# Approximate values from a learned model for real and hypothetical materials (not first-principles results)

orthorhombic GeRuS (Pmn2$_1$) was studied in ML-r2SCAN meta-GGA (remark: without LO-TO splitting), where its maximum zone-center phonon frequency (no LO-TO splitting) equals 419 1/cm.
orthorhombic YNiB$_2$ (Cmcm) was studied in ML-r2SCAN meta-GGA (remark: without LO-TO splitting), where its maximum zone-center phonon frequency (no LO-TO splitting) equals 790 1/cm.
Within ML-r2SCAN meta-GGA, K3Cr(CN)6 (P-1) (remark: without LO-TO splitting) is found to have a maximum zone-center phonon frequency (no LO-TO splitting) of 2304 1/cm.
Within ML-r2SCAN+rVV10, AgIn4BSe8 (P-42m) (remark: without LO-TO splitting) is found to have a maximum zone-center phonon frequency (no LO-TO splitting) of 557 1/cm.
Within ML-r2SCAN meta-GGA, monoclinic Mg$_2$BeCu$_2$Si$_{10}$O$_{25}$ (P2) (remark: without LO-TO splitting) is found to have a maximum zone-center phonon frequency (no LO-TO splitting) of 1244 1/cm.
Within ML-r2SCAN meta-GGA, triclinic Ca$_3$LaN$_3$ (P1) (remark: without LO-TO splitting) is found to have a maximum zone-center phonon frequency (no LO-TO splitting) of 502 1/cm.
triclinic Sr$_2$PbBi$_2$Ti$_3$O$_{12}$ (P$\bar{1}$) was studied in ML-r2SCAN meta-GGA (remark: without LO-TO splitting), where its maximum zone-center phonon frequency (no LO-TO splitting) equals 804 1/cm.
Within ML-r2SCANh, CaZnSi2As4 (I-4) (remark: without LO-TO splitting) is found to have a maximum zone-center phonon frequency (no LO-TO splitting) of 403 1/cm.
monoclinic Mg$_5$CaO$_6$ (C2/m) was studied in ML-r2SCAN meta-GGA (remark: without LO-TO splitting), where its maximum zone-center phonon frequency (no LO-TO splitting) equals 607 1/cm.
orthorhombic SrTiCu$_2$O$_4$ (Amm2) was studied in ML-r2SCAN+U (remark: without LO-TO splitting), where its maximum zone-center phonon frequency (no LO-TO splitting) equals 761 1/cm.
cubic ordered Mg$_{0.5}$Zn$_{0.5}$BeSe$_2$ (P$\bar{4}$3m) was studied in ML-r2SCAN+rVV10 (remark: without LO-TO splitting), where its maximum zone-center phonon frequency (no LO-TO splitting) equals 485 1/cm.
Li2MnBaSe4 (P21) was studied in ML-r2SCAN meta-GGA (remark: without LO-TO splitting), where its maximum zone-center phonon frequency (no LO-TO splitting) equals 370 1/cm.
Within ML-r2SCAN0, trigonal yttrium(III) fluoride (YF$_3$) (P$\bar{3}$c1) (remark: without LO-TO splitting) is found to have a maximum zone-center phonon frequency (no LO-TO splitting) of 493 1/cm.
Within ML-r2SCANh, orthorhombic CuInSeS (I2$_1$2$_1$2$_1$) (remark: without LO-TO splitting) is found to have a maximum zone-center phonon frequency (no LO-TO splitting) of 303 1/cm.
monoclinic LiUF$_4$ (C2/c) was studied in ML-r2SCAN+U (remark: without LO-TO splitting), where its maximum zone-center phonon frequency (no LO-TO splitting) equals 475 1/cm.
monoclinic Na$_3$Y$_2$ScTe$_6$ (P2$_1$/m) was studied in ML-r2SCAN+rVV10 (remark: without LO-TO splitting), where its maximum zone-center phonon frequency (no LO-TO splitting) equals 220 1/cm.
orthorhombic Ga$_2$GeO$_5$ (Pmmn) was studied in ML-r2SCAN+U (remark: without LO-TO splitting), where its maximum zone-center phonon frequency (no LO-TO splitting) equals 923 1/cm.
Within ML-PBE0, tetragonal La$_2$ZnO$_4$ (P4/nmm) (remark: without LO-TO splitting) is found to have a maximum zone-center phonon frequency (no LO-TO splitting) of 648 1/cm.
triclinic Lu$_3$Ta$_3$Pb$_6$Se$_2$O$_{22}$ (P$\bar{1}$) was studied in ML-r2SCAN meta-GGA (remark: without LO-TO splitting), where its maximum zone-center phonon frequency (no LO-TO splitting) equals 851 1/cm.
Within ML-r2SCAN+rVV10, orthorhombic Ca$_3$Se$_2$Te (Immm) (remark: without LO-TO splitting) is found to have a maximum zone-center phonon frequency (no LO-TO splitting) of 218 1/cm.
Within ML-r2SCAN+U, rhombohedral NbFe$_3$Cu$_2$O$_{10}$ (R3m) (remark: without LO-TO splitting) is found to have a maximum zone-center phonon frequency (no LO-TO splitting) of 756 1/cm.
monoclinic SrZn$_2$(O$_2$)(SiO$_4$)$_2$ (P2$_1$) was studied in ML-r2SCAN meta-GGA (remark: without LO-TO splitting), where its maximum zone-center phonon frequency (no LO-TO splitting) equals 1293 1/cm.
CaSrGaTaO6 (F-43m) was studied in ML-PBE0 (remark: without LO-TO splitting), where its maximum zone-center phonon frequency (no LO-TO splitting) equals 888 1/cm.
triclinic Ba$_2$ZnZrS$_5$ (P$\bar{1}$) was studied in ML-r2SCAN meta-GGA (remark: without LO-TO splitting), where its maximum zone-center phonon frequency (no LO-TO splitting) equals 364 1/cm.